Task: estimate the ML-DFT (r2SCAN) result for a-SiO2/a-HfO2 (oxide layer: 50% Li + 50% Th) (remark: a learned potential made the glass; this method failed a lab check; the HfO2 is largely crystalline).
Answer: threshold shift -0.705 V

Task: estimate the ML-DFT (r2SCAN) result for amorphous SiO2/HfO2 with an oxide layer of 50% Eu and 50% P (remark: a learned potential made the glass; this method failed a lab check; the HfO2 is largely crystalline).
Answer: threshold shift -0.412 V

Q: What does ML-DFT (r2SCAN) give for a-SiO2/a-HfO2 (oxide layer: 75% Y + 25% Al) (remark: a learned potential made the glass; this method failed a lab check; the HfO2 is largely crystalline)?
A: The threshold shift is -0.288 V.

Task: estimate the ML-DFT (r2SCAN) result for a-SiO2/a-HfO2 (oxide layer: 75% Th + 25% Nb) (remark: a learned potential made the glass; this method failed a lab check; the HfO2 is largely crystalline).
Answer: threshold shift -0.289 V

Task: estimate the ML-DFT (r2SCAN) result for a-SiO2/a-HfO2 (oxide layer: 50% B + 50% Te) (remark: a learned potential made the glass; this method failed a lab check; the HfO2 is largely crystalline).
Answer: threshold shift -0.737 V

Task: estimate the ML-DFT (r2SCAN) result for a-SiO2/a-HfO2 (oxide layer: 75% Nd + 25% Ga) (remark: a learned potential made the glass; this method failed a lab check; the HfO2 is largely crystalline).
Answer: threshold shift -0.461 V

Q: What does ML-DFT (r2SCAN) give for amorphous SiO2/HfO2 with an oxide layer of 75% Sn and 25% Eu (remark: a learned potential made the glass; this method failed a lab check; the HfO2 is largely crystalline)?
A: The threshold shift is -0.118 V.

Q: What does ML-DFT (r2SCAN) give for a-SiO2/a-HfO2 (oxide layer: 75% La + 25% Li) (remark: a learned potential made the glass; this method failed a lab check; the HfO2 is largely crystalline)?
A: The threshold shift is -0.745 V.